# Neural-network predictions for real and hypothetical materials (not calculations)

| crystal | space group | method | shear modulus [GPa] |
|---|---|---|---|
| In4Te7Pd24Se | I4/mmm | ML-PBEsol | 33.2 |
| Fe2CoO2(BO3) | Pbam, no. 55 | ML-r2SCAN+U | 61 |
| La4AlAg2 | C2/m, no. 12 | ML-r²SCAN | 14.2 |
| CaSrSb2As2 | P212121, no. 19 | ML-r2SCAN+rVV10 | 24.5 |
| ScRh5Sb | Im-3m | ML-r²SCAN | 92 |
| CoSi8Ni6GePd8 | Pm-3m, no. 221 | ML-r²SCAN | 45.4 |
| Y4SiTe4 | I4/m, no. 87 | ML-r²SCAN | 28.3 |
| TaCoPdSi | F-43m, no. 216 | ML-r²SCAN | 39.2 |
| Zr6CO | R32, no. 155 | ML-r²SCAN | 60 |
| CrSiPd14Se2 | P3m1 | ML-r²SCAN | 35.3 |
| LiNi4InC42S8 | P1, no. 1 | ML-PBEsol | 69 |
| HfMn3Pd2 | P4mm, no. 99 | ML-r²SCAN | 53 |
| Rb2HfCl6 | R-3, no. 148 | ML-r2SCAN+rVV10 | 8.8 |
| BaPt2Al5 | Immm, no. 71 | ML-r²SCAN | 53 |
| Rh4CuNi3 | I-4 | ML-r²SCAN | 96 |
| La6ZnIn3Ag4Os3 | R3m, no. 160 | ML-r²SCAN | 21.9 |